ML-r2SCAN+rVV10 gives monolayer phosphorene on Zn(10-10) a rigid work of separation of 0.5 J m⁻².
ML-r2SCAN+rVV10 predicts that monolayer Bi2Se3 on Mo(111) has a rigid work of separation of 4.4 J m⁻².
ML-r2SCAN+rVV10 gives monolayer GaSe on W(100) a rigid work of separation of 4.6 J m⁻².
ML-r2SCAN+rVV10 gives the ML SnO/PtTe interface a rigid work of separation of 0.3 J m⁻².
ML-r2SCAN+rVV10 gives the ML PtS2/Os(10-10) interface a rigid work of separation of 3.0 J m⁻².
ML-r2SCAN+rVV10 predicts that monolayer MoSSe (S side down) on Tl(0001) has a rigid work of separation of 0.5 J m⁻².
ML-r2SCAN+rVV10 predicts that monolayer WSSe (Se side down) on CoSi2(111) has a rigid work of separation of 0.4 J m⁻².
ML-r2SCAN+rVV10 gives the ML Sb2Te3/Ru(10-11) interface a rigid work of separation of 3.0 J m⁻².
ML-r2SCAN+rVV10 gives the ML WSSe (Se side down)/NiSi2(110) interface a rigid work of separation of 0.4 J m⁻².
ML-r2SCAN+rVV10 predicts that the ML SnSe2/Nb2CS2 interface has a rigid work of separation of 0.3 J m⁻².
ML-r2SCAN+rVV10 gives the ML PtSe2/In(101) interface a rigid work of separation of 0.6 J m⁻².
ML-r2SCAN+rVV10 gives the ML MoSi2N4/Mo(100) interface a rigid work of separation of 1.1 J m⁻².
ML-r2SCAN+rVV10 gives the ML WSSe (Se side down)/Zn(0001) interface a rigid work of separation of 0.4 J m⁻².
ML-r2SCAN+rVV10 predicts that monolayer MoS2 on Cu(111) has a rigid work of separation of 1.0 J m⁻².
ML-r2SCAN+rVV10 gives monolayer SnS on Pt3Sn(111) a rigid work of separation of 1.7 J m⁻².
ML-r2SCAN+rVV10 gives the ML HfS2/Au(100) interface a rigid work of separation of 0.6 J m⁻².